To the reader: each result here is what a machine-learned model estimates the named functional would give, not a calculation or measurement. Some random noise has been added.

System: a single N atom replacing Si at the interface of TaB$_2$ on Si(111) (remark: an idealized interface); functional: surrogate r2SCAN meta-GGA; segregation energy (minimum dopant energy over interface sites minus its energy within the semiconductor): -2.80 eV.
The surrogate r2SCAN meta-GGA energy of segregation (dopant at the optimal interface site minus dopant in the semiconductor) for an extra Mo atom between lattice sites at the plane of contact between Pt$_5$Ga$_3$ (relaxed from COD 1523253) and Ge(100) (remark: an idealized interface) is -2.1 eV.
The segregation energy (best interface site versus semiconductor bulk, negative values favour pile-up) for the Cr interstitial at the interface of PdIn on SiGe(100) (remark: an idealized interface), according to surrogate r2SCAN meta-GGA, is about -1.21 eV.
The segregation energy (final minus initial energy as the dopant leaves the semiconductor interior for the best interface site) for interstitial W at the interface between Mo$_3$Si and SiGe(110) (remark: an idealized interface), according to surrogate r2SCAN meta-GGA, is -2.0 eV.
Estimated segregation energy (best interface site versus semiconductor bulk, negative values favour pile-up) for a single Mg atom replacing Si at the Si(100) face beneath a layer of Ni (fcc) (remark: an idealized interface) (surrogate r2SCAN meta-GGA): about -3.7 eV.
We consider P substituting for Ge at the interface between Mo$_2$B and Ge(111) (remark: an idealized interface), for which the surrogate r2SCAN meta-GGA interface segregation energy (lowest-energy interface site minus semiconductor bulk site) is about -1.7 eV.
Entry for the Na interstitial placed at the Ga-on-Si(111) interface (remark: an idealized interface): surrogate r2SCAN meta-GGA dopant segregation energy (positive if the dopant prefers the semiconductor interior to every interface site) = -2.8 eV.
Q: What is the surrogate r2SCAN meta-GGA best-site segregation energy (interface minus semiconductor interior) for the Sn_Si substitutional defect at the interface between Ti$_2$AlN (MAX phase) and Si(100) (remark: an idealized interface)? A: -0.3 eV.
With exchange and correlation described by surrogate r2SCAN meta-GGA, the segregation energy per atom (most stable interface position minus a position inside the semiconductor) for Ca (fcc) on Si(111) with the Mg-on-Si substitution at the interface (remark: an idealized interface) is about -1.3 eV.
As for an interstitial Zn atom at the interface between YPt$_2$ and Si(110) (remark: an idealized interface), the segregation energy (dopant energy at the best interface site minus that inside the semiconductor) with surrogate r2SCAN meta-GGA comes out at -1.35 eV.
For one Li atom in an interstitial position at the interface between VSi$_2$ and Si(110) (remark: an idealized interface), surrogate r2SCAN meta-GGA gives the interface segregation energy (lowest-energy interface site minus semiconductor bulk site) as -1.0 eV.
Modelling one Mo atom in an interstitial position at the boundary between Si(100) and a film of a-Y$_{0.8}$Sr$_{0.2}$O$_{1.4}$ (remark: an idealized interface; a learned potential made the glass) with surrogate r2SCAN meta-GGA, one finds that the interface segregation energy is 0.1 eV.
For substitutional Mg on the Si site at the buried interface of SrSi-covered SiGe(110) (remark: an idealized interface), the interfacial segregation energy at the surrogate r2SCAN meta-GGA level of theory is -2.37 eV.
Turning to Bi at a site normally held by Si sitting between the RhSi film and the SiGe(110) surface (remark: an idealized interface), the surrogate r2SCAN meta-GGA segregation energy (final minus initial energy as the dopant leaves the semiconductor interior for the best interface site) amounts to about -1.5 eV.
Modelling substitutional Al located at the SiGe(110)/Ir boundary (remark: an idealized interface) with surrogate r2SCAN meta-GGA, one finds that the dopant segregation energy is -1.3 eV.
When Sb at a site normally held by Si at the interface between PtSn and Si(110) (remark: an idealized interface) is treated with surrogate r2SCAN meta-GGA, the segregation energy per dopant atom is -1.1 eV.
Evaluating the bulk-to-interface segregation energy for substitutional Bi on the Ge site placed at the a-Sc$_{0.9}$Si$_{0.1}$O$_{1.55}$-on-Ge(100) interface (remark: an idealized interface; a learned potential made the glass) with surrogate r2SCAN meta-GGA gives -0.18 eV.
The surrogate r2SCAN meta-GGA value of the best-site segregation energy (interface minus semiconductor interior) for substitutional P on the Si site at the interface of SiGe(100) with an overlayer of Sn (remark: an idealized interface) is -0.8 eV.
